Estimates, from a fitted model

Columns: ML-estimated a-axis lattice constant [ångströms]; ML-estimated thermal conductivity k [W/(m K)]
HoBa2PO6 (Fm-3m, #225) = 8.49, 3.08
Cu2Ni3Gd (P6/mmm, #191) = 4.892, 39.9
InSbF6 (R-3) = 7.55, 1.21
MoSmSe11 (I4/mmm, #139) = 10.65, 0.84
GaFe3Se2 (P63/mmc) = 3.800, 6.7
CSbSe3 (Pm-3m, #221) = 6.303, 1.20
Eu3Si12Rh4 (P6_3/mmc, #194) = 6.83, 7.6
NbKN2 (Fd-3m, #227) = 6.38, 6.9
AlRbK2H6 (Fm-3m, #225) = 8.33, 2.09
In2Te2O (R-3m, #166) = 5.346, 1.06
Co2Ca (Fd-3m, #227) = 7.21, 20.2
Bi2InTa0.4Sb0.6O7 (Fd-3m) = 9.27, 1.17
CuEu (P6_3/mmc, #194) = 4.562, 18.8
Fe4Al9TbGe6 (P4_2/nmc, #137) = 7.23, 5.9
RhMgO (F-43m, #216) = 5.255, 25.5
NbRuGe (P-62m) = 6.62, 6.1
YMn4Cu0.12Pd2.88O12 (Im-3, #204) = 7.90, 4.24
Co3Zr2B (P6_3/mmc, #194) = 5.447, 16.5
Pb13Rh4Nd3 (Pm-3n, #223) = 8.73, 9.5
Mg2SrGe2 (I4/mmm, #139) = 4.551, 6.8
Re2W2C (Fd-3m) = 7.82, 19.8
Hf2.84Co0.16 (Fd-3m, #227) = 8.14, 11.1
Ga4P2I3 (Pa-3, #205) = 8.88, 2.02
NaSi2W2 (I4/mmm, #139) = 4.514, 14.3
Al23Er6 (Fm-3m, #225) = 6.96, 28.7
Cu3TeClO3 (R3m, #160) = 7.16, 0.82
Ca2ZrSiO6 (Fm-3m) = 7.77, 4.45
Cs0.92K0.08Fe2As2 (I4/mmm, #139) = 3.927, 2.43
ZnNaN (F-43m, #216) = 5.056, 7.6
Ni2As (P4/nmm, #129) = 4.212, 14.3
Ru0.6Rh0.4 (P63/mmc) = 2.764, 88
CeTl9S6 (I4/m, #87) = 9.09, 0.52